Learned estimates of DFT results (not first-principles results):

* YPt2CuSi2 [P-3m1]: ML-r2SCAN elastic constant (C33) 177 GPa
* In2AuPtAl [P4/nmm, No. 129]: ML-r2SCAN elastic constant (C33) 138 GPa
* Ir2Sc4DyO12 [Cmcm, No. 63]: ML-r2SCAN elastic constant (C33) 360 GPa
* ordered CsIn0.5Ga0.5O2 [P-3m1, No. 164]: ML-r2SCAN elastic constant (C33) 155 GPa
* Bi3Fe3GaAl2 [Imma, No. 74]: ML-r2SCAN elastic constant (C33) 102 GPa
* BeHg4O5 [P3m1, No. 156]: ML-r²SCAN+rVV10 elastic constant (C33) 124 GPa
* nickel pyroarsenate (Ni2As2O7) [P21/c, No. 14]: ML-r²SCAN+U elastic constant (C33) 193 GPa
* SmSiNiRh2 [Pmma, No. 51]: ML-r2SCAN elastic constant (C33) 246 GPa
* ZnCu2SiTe2Se2 [Fmm2, No. 42]: ML-r²SCAN+rVV10 and r²SCAN elastic constant (C33) 89 GPa
* Ga2ScHf10C6 [Pm, No. 6]: ML-r2SCAN elastic constant (C33) 289 GPa
* Ge10H11CoNO8 [P21, No. 4]: ML-r²SCAN+rVV10 elastic constant (C33) 37 GPa
* Au2YSi2 [P-3m1, No. 164]: ML-r2SCAN elastic constant (C33) 167 GPa